Rough figures, taken from calculations and perturbed at random.

The GB segregation energy at the energetically preferred site for Au-doped Pd at 800 K, according to approximate r2SCAN, is about -0.17 eV.
Note that the approximate r²SCAN with HSE06 band edges ΦBn for a film of Pt₃Pb on β-Ga₂O₃(001) (remark: this method failed its lab check) is 1.24 eV.
The energy of the highest saddle point for an impurity jump obtained with approximate HSE06 for Si migration by the vacancy mechanism in La2O3 (P-3m1, hexagonal, on La's site, paired with a vacancy of La, charge -2) (remark: The lowest form's or the saddle's largest moves, in the smaller cell and then in HSE06, add up to over 0.8 Å, so HSE06's value is less sure) is about 2.53 eV.
[approximate HSE06] The energy barrier for migration within the (0 0 1) plane for Siᵢ diffusion in beryllium oxide BeO (No. 186, wurtzite, q=+4) (remark: In r2SCAN another form that isn't compact lies up to 0.5 eV below the one that the barrier counts from) is about 2.81 eV.
Evaluating the ΦBp for a film of BaSi₆ on 4H-SiC(0001) (remark: this method failed its lab check) with approximate r²SCAN with HSE06 band edges gives about 1.89 eV.
The approximate r²SCAN with HSE06 band edges ΦBp for a film of Ca on H-terminated diamond(111) (remark: this method failed its lab check) is about 1.4 eV.
Modelling vacancy-mediated Si diffusion on the Ta sublattice in Ta (No. 229, bcc) with approximate r2SCAN, one finds that the Arrhenius activation energy for diffusion is 3.7 eV.
According to approximate HSE06, the (0/2-) CTL below the CBM for the W-Sn pair (WHf–SnHf) in monoclinic HfO₂ (No. 14) equals 1.2 eV.
The table lists the approximate HSE06 metastable (-/2-) CTL below the CBM for the vacancy-N pair (VZn–NO) in indium gallium zinc oxide InGaZnO₄ (No. 10, modeled as an ordered alloy) (remark: N_O–v_Zn can rearrange into a lower defect) as about 1.43 eV.
What does approximate HSE06 give for the (+/-) CTL above the VBM of the K-Ge pair (Kᵢ–Ge_{Si}) in alpha-quartz SiO₂ (No. 154) (remark: the host may rearrange around Ge_Si–K_i(-1))? about 4.6 eV.
According to approximate r²SCAN+rVV10 with HSE06 band edges, the ΔEc (TeO₂ relative to Ba₂ZnN₂) for P41212 TeO2(101) on I4/mmm Ba2ZnN2(001) equals 0.44 eV.
Question: For the Ta-Sc pair (TaHf–ScHf) in monoclinic HfO₂ (No. 14), what is the binding energy for Sc_{Hf}′ + Ta_{Hf}× → (Sc_{Hf}-Ta_{Hf})′ (energy released on pairing) in approximate PBE0? Answer: 0.24 eV.
Entry for Mnᵢ diffusion in BN (No. 194, hexagonal, q=+2, unpaired electrons: 5): approximate r2SCAN energy barrier for migration within the (0 0 1) plane = 0.8 eV.
According to approximate r²SCAN (Ansatz, unrelaxed, k points: 2), the change in n-type Schottky barrier height for As substituting for Si in plane 3 (site 4, 4 Si neighbors) at the a-Ti₀.₅₀Si₀.₅₀/Si interface, sample 26 equals -0.11 eV.
We report the approximate HSE06 (0/-) CTL below the CBM for the N-Al pair (NO–AlIn) in bixbyite In₂O₃ as about 0.7 eV.
